{"compound": "amorphous Ge15Si8As6Se71", "method": "ML-r2SCAN+D3", "remark": "a learned potential made the glass", "estimated band gap excluding tail states [eV]": 1.85}
{"compound": "P63/mmc Ti(10-10) on P21/c Ba3As14(010)", "method": "ML-r2SCAN+rVV10 with HSE06 band edges", "remark": "this method failed a lab check", "ΦBn [eV]": 0.93}